Estimated by a model fitted to DFT

Compound; Symmetry; System; Functional; Result
monoclinic ZrO2; -; Cd replacing a Zr atom paired with a Cr_i interstitial; estimated HSE06; binding energy for Cd_Zr(-2) + Cr_i(+3) → Cd_Zr–Cr_i(+1) 2.07 eV
wurtzite ZnO; -; 1NN complex of one Ga atom in place of a host Zn atom with the Nb_Zn substitutional defect; surrogate HSE06; energy lowering upon pairing, Ga_Zn(+1) + Nb_Zn(+1) → Ga_Zn–Nb_Zn(+2) -0.46 eV
zinc blende SiGe; F-43m; B atom occupying a Ge lattice site adjacent to a vanadium atom occupying a Ge lattice site, atomically ordered alloy; surrogate DFT-HSE06; binding energy (positive if they attract) (B_Ge(-1) + vanadium_Ge(-1) → B_Ge–vanadium_Ge(-2)) -0.27 eV
α-BeO; -; Sc on Be's site next to interstitial H; surrogate HSE06; charge-conserving binding energy for Sc_Be(-1) + H_i(-1) → Sc_Be–H_i(-2) 0.51 eV